Estimates, from a fitted model

For each compound: ML-estimated zero-frequency dielectric constant; ML-estimated melting point [kelvins]; ML-estimated highest optical phonon frequency [wavenumbers]; ML-estimated band gap [eV]
Fe₂HgSe₂O, 16, 1100, 543, 0.93
P₂WO₆, 7.0, 1100, 1185, 2.82
K4Ca3S2O11, 8, 1400, 1101, 6.16
Pb₀.₉₈Sn₀.₀₂Se, 270, 1300, 42.1, 0.18
Bi₀.₉Y₀.₁VO₄, 34, 1200, 921, 2.66
Cu₃Ge₄O₁₃Zr, 16, 1600, 863, 2.82
MgHfO₃, 16, 2400, 715, 6.42
SmTiNbO₆, 34, 2000, 860, 3.54
Ba₂TbTa₀.₁Nb₀.₉Ce₀.₀₁₈O₆.₀₄, 41, 2600, 812, 3.74
trigonal Na₃IO₅ (P3₁, No. 144), 7.4, 990, 756, 3.43
Ba2YbNbCe0.0036La0.0144O6.036, 35, 2500, 756, 3.89
Ba₂As₀.₀₄Yb₀.₉₆NbCe₀.₀₁₈O₆.₀₃₆, 35, 2500, 767, 3.83
Ga₄Lu₂Sr₃O₁₂, 13, 1900, 764, 4.61
TaTiGd₆LaO₁₅, 24, 2300, 783, 4.03
La1.2Ti0.8O2.28N0.66, 90, 2100, 796, 2.53
Ag₄K₃S₄, 12, 1100, 257, 1.94
triclinic Nd₂Si₂MoO₁₀ (P1̄, No. 2), 13, 1700, 1054, 3.39
Bi₂SrO₄, 18, 1200, 640, 3.06
CoGdO₃, 18, 2000, 669, 1.27
NbBi₅Na₂O₁₁, 47, 1200, 754, 2.88
GaLaBaS₄, 14, 1600, 392, 3.28
K₂HfTe₃S₁₂, 16, 820, 424, 1.91
Li₃I₂Br, 14, 750, 178, 6.01
CdBr, 13, 700, 184, 2.69